Estimates for ideal, clean interfaces

R-3c Zr3O(11-23) on Pmmn RuB2(100) | surrogate r2SCAN+rVV10 | work of separation 4.26 J/m²
Cd(10-11) on a Pt(100) substrate | surrogate r2SCAN+rVV10 | work of separation 3.74 J/m²
I4/mmm Gd2BiO2(103) on P-3m1 Ag2F(10-10) | surrogate r2SCAN+rVV10 | work of separation 1.85 J/m²
MgPd(110) on an Au(100) substrate | surrogate r2SCAN+rVV10 | work of separation 2.69 J/m²
P-3m1 Sb2Te(0001) on Im-3m Mo(110) | surrogate r2SCAN+rVV10 | work of separation 2.01 J/m²
Mo(110) on an orthorhombic perovskite-structured LaGaO3(100) substrate | surrogate r2SCAN+rVV10 (remark: this method failed a lab check: a work of adhesion's change between two substrates) | work of separation 2.49 J/m²
Pm-3m VIr3(110) on I4/mcm AgAuF4(110) | surrogate r2SCAN+rVV10 (remark: this method failed a lab check: work of separation) | work of separation 2.87 J/m²
hexagonal NbN(10-11) on a CaGeN2(110) substrate | surrogate r2SCAN+rVV10 (remark: this method failed a lab check: work of separation) | work of separation 3.23 J/m²
Fm-3m NdSb(100) on I222 Ag2BaSnS4(001) | surrogate r2SCAN+rVV10 (remark: this method failed a lab check: work of separation) | work of separation 0.69 J/m²
SrSnO3(001) on a WSe2(0001) substrate | surrogate r2SCAN+rVV10 | work of separation 0.41 J/m²
TaB(010) on an InI(010) substrate | surrogate r2SCAN+rVV10 (remark: this method failed a lab check: work of separation) | work of separation 2.03 J/m²
I4/mmm WSi2(001) on Pnma Co2Si(001) | surrogate r2SCAN+rVV10 | work of separation 4.13 J/m²
MgTe2(100) on a RbBr(110) substrate | surrogate r2SCAN+rVV10 | work of separation 0.23 J/m²
P4/nmm CaHI(001) on I-42d CuInSe2(101) | surrogate r2SCAN+rVV10 | work of separation 0.17 J/m²
Pnma GdScO3(001) on Pbam Bi2Al4O9(100) | surrogate r2SCAN+rVV10 | work of separation 0.87 J/m²
Th3N4(0001) on an AgScSe2(0001) substrate | surrogate r2SCAN+rVV10 | work of separation 1.17 J/m²